ML-r2SCAN+rVV10 gives a neutral S vacancy in K2Na2TeS (P4mm) (S-rich) a formation energy E_f of 4.79 eV.
ML-r2SCAN predicts that a neutral O vacancy in Zn3WO6 (P1) (O-rich) has a formation energy E_f of 4.36 eV.
ML-r2SCAN predicts that a neutral Co monovacancy (V_Co) in trigonal Cr2Co3Ge (P-3m1, No. 164) (μ_Co at the Co-rich limit) has a formation energy E_f of 1.19 eV.
ML-r2SCAN gives a neutral O monovacancy (V_O) in orthorhombic La2MgO4 (Cmce, No. 64) (μ_O at the O-rich limit) a formation energy E_f of 6.45 eV.
ML-r2SCAN gives a neutral Mo monovacancy (V_Mo) in tetragonal Tl2MoO6 (I4_1/acd, No. 142) (μ_Mo at the Mo-rich limit) a formation energy E_f of 11.80 eV.
ML-HSE06+D3 gives a neutral S monovacancy (V_S) in rhombohedral NaY2PaS6 (R3, No. 146) (μ_S at the S-rich limit) a formation energy E_f of 4.32 eV.
ML-r2SCAN predicts that a neutral N monovacancy (v_N) in monoclinic Sr2Ca2V2P3N3 (P2_1, No. 4) (μ_N at the N-rich limit) has a formation energy E_f of 3.28 eV.
ML-r2SCAN predicts that a neutral In monovacancy (V_In) in hexagonal Y2AgIn2 (P6_3/mmc, No. 194) (μ_In at the In-rich limit) has a formation energy E_f of 1.94 eV.